formula; space group; case; theory; result
As4Ba4Ge; P21; T/K = 300; ML-r²SCAN+rVV10; lattice thermal conductivity without isotope scattering 1.0 W/m·K
As3GaMoO10; P21/m; temperature: 300; ML-r2SCAN; isotope-pure κph at T = 300 K, averaged over directions (BTE, r2SCAN) 4 W/m·K
AgCa2F8Gd; I4/mmm; T/K = 300; ML-r2SCAN; lattice thermal conductivity without isotope scattering 3.1 W/m·K
Al6CsGe2RbSb4; Pm; temperature: 300; ML-r2SCAN; isotope-pure κph at T = 300 K, averaged over directions (BTE, r2SCAN) 1.1 W/m·K
Ga9HfNaPt8Ta8; P31m; temperature: 300; ML-r2SCAN; isotope-pure κph at T = 300 K, averaged over directions (BTE, r2SCAN) 16 W/m·K
C31Si29; Cm; T/K = 300; ML-r2SCAN; lattice thermal conductivity without isotope scattering 248 W/m·K
CdSb2Sr2; Pnma; T/K = 300; ML-r²SCAN+rVV10; lattice thermal conductivity without isotope scattering 0.9 W/m·K
BaGeS3; Pnma; -; ML-r2SCAN; isotope-pure κph at T = 300 K, averaged over directions (BTE, r2SCAN) 1.5 W/m·K
CdO6SnTe; P312; T/K = 300; ML-r2SCAN; lattice thermal conductivity without isotope scattering 7 W/m·K
Bi2CaFeO6; R3; T/K = 300; ML-r²SCAN+U; lattice thermal conductivity without isotope scattering 2.2 W/m·K
MgCoAl4Se8; C2/c; at 300 K; ML-r²SCAN+U; lattice thermal conductivity without isotope scattering 5 W/m·K
SrMg2Bi2; C2/m; temperature: 300; ML-r²SCAN+rVV10; isotope-pure κph at T = 300 K, averaged over directions (BTE, r2SCAN) 2.1 W/m·K
Bi2CaSr2; P-3m1; T/K = 300; ML-r²SCAN+rVV10; lattice thermal conductivity without isotope scattering 1.1 W/m·K
O6SnTa2; Pnma; T/K = 300; ML-r2SCAN; lattice thermal conductivity without isotope scattering 3.0 W/m·K
Ba5S5Sb4Se6; C2/m; T/K = 300; ML-r²SCAN+rVV10; lattice thermal conductivity without isotope scattering 0.8 W/m·K
BaCuS2TeY; Cmcm; T/K = 300; ML-r2SCAN; lattice thermal conductivity without isotope scattering 2.4 W/m·K
RbAg2PSeS3; Cm; -; ML-r2SCAN; isotope-pure κph at T = 300 K, averaged over directions (BTE, r2SCAN) 0.5 W/m·K
Cs6O9W2; Fm-3m; -; ML-r2SCAN; isotope-pure κph at T = 300 K, averaged over directions (BTE, r2SCAN) 0.5 W/m·K
Hg2S3Zn; Cmc21; T/K = 300; ML-r²SCAN+rVV10; lattice thermal conductivity without isotope scattering 0.7 W/m·K
Ba2Cs2O3; I213; temperature: 300; ML-r2SCAN; isotope-pure κph at T = 300 K, averaged over directions (BTE, r2SCAN) 0.8 W/m·K
Al4MgMnSe8; F-43m; T/K = 300; ML-r2SCAN; lattice thermal conductivity without isotope scattering 7 W/m·K
Sr2Pb5Cu2S8; P-1; temperature: 300; ML-r2SCAN; isotope-pure κph at T = 300 K, averaged over directions (BTE, r2SCAN) 0.7 W/m·K
In3O6Y; Ibca; -; ML-r2SCAN; isotope-pure κph at T = 300 K, averaged over directions (BTE, r2SCAN) 9 W/m·K
Ac2LiO4Rb; F-43m; T/K = 300; ML-r2SCAN; lattice thermal conductivity without isotope scattering 3.2 W/m·K
Bi2GdIO4; P4/mmm; T/K = 300; ML-r2SCAN; lattice thermal conductivity without isotope scattering 6 W/m·K
AsRbS6; Pmn21; -; ML-r²SCAN+rVV10; isotope-pure κph at T = 300 K, averaged over directions (BTE, r2SCAN) 0.4 W/m·K
Ca2CoFeO5; Ima2; at 300 K; ML-r2SCAN; lattice thermal conductivity without isotope scattering 2.9 W/m·K
GeSc2Te4; C2/m; T/K = 300; ML-r²SCAN+rVV10; lattice thermal conductivity without isotope scattering 1.2 W/m·K
BaCa6O24Sr2W4Zn3; R3m; T/K = 300; ML-r2SCAN; lattice thermal conductivity without isotope scattering 1.8 W/m·K
BaCaMg3Se8Sr3; P63/mmc; T/K = 300; ML-r²SCAN+rVV10; lattice thermal conductivity without isotope scattering 2.8 W/m·K
Al6Ga3Hg6K3Te22; C2/c; temperature: 300; ML-r2SCAN; isotope-pure κph at T = 300 K, averaged over directions (BTE, r2SCAN) 0.31 W/m·K
MnO6SnZr2; R3; T/K = 300; ML-r²SCAN+U; lattice thermal conductivity without isotope scattering 4 W/m·K